Within ML-r2SCAN+rVV10 with HSE06 band edges, monolayer BiOBr on PtTe (remark: this method failed a lab check) is found to have a Schottky barrier height for electrons of -0.04 eV.